# Surrogate-model predictions (not first-principles results)

Formula, Space group, System, Method, Remark, Result
K4MnGeMo2S4O8, P-1, -, ML-r2SCAN+rVV10, -, volumetric mass density 3.10 g/cc
Ag3Cu6Hf8NaO21, P-1, -, ML-DFT (r2SCAN), -, vib. free energy (1000 K) -283 meV per atom
CdCuSe2O6, P2_1/c, -, ML-DFT (r2SCAN), -, speed of sound (transverse waves) 2.15 km/s
Mn3Zn2CoGe2O12, Cm, -, ML-r2SCAN+U, -, ΔE to next CB (same spin) 0.25 eV
BiTl2Ti3Sb3O18, Pm, -, ML-r2SCAN+U, -, mh* (∥ c) 4.0 mₑ
La2Mg5Ni2Ir2Pt2, P4/mbm, -, ML-DFT (r2SCAN), -, reflectance at a wavelength of 650 nm 59.6 %
Rh4Si3P, Pm, -, ML-DFT (r2SCAN), -, minimum unscreened plasma frequency 1.73 eV
Sn2AuAs3, P-3m1, -, ML-r2SCAN+rVV10, -, maximum phonon gap width Δω_max 6 1/cm
GaIn2AuO5, Cmcm, -, ML-hybrid DFT (HSE06), -, refractive index 2.14
Mn3Li8Ge4O15, P1, -, ML-r2SCAN+U, -, volumetric mass density 3.66 g/cc
Mn6I9Cl2F, C2/m, -, ML-r2SCAN+U+rVV10 shifted to the HSE06 gap, -, refractive index at 589 nm for light polarized along c 2.14
Ir2ZnSr7O12, R32, -, ML-DFT (r2SCAN), -, Debye-averaged speed of sound 3.03 km/s
Mn3ZnC, Imma, -, ML-DFT (r2SCAN), -, bulk resistivity × electron mean free path 26.0 ×10⁻¹⁶ Ω m²
AlYAg2Te4, I-4, -, ML-r2SCAN+rVV10, -, elastic stiffness constant C33 44 GPa
Ac4Li2K2SbF19, Cmc2_1, -, ML-DFT (r2SCAN), -, density-of-states mass md* for holes 15.5 mₑ
Fe4HgSb4Te, R3m, point defect La_{Hg}, ML-r2SCAN+rVV10 with HSE06 band edges, further charges may be stable, (+/0) charge transition level below the CBM 0.19 eV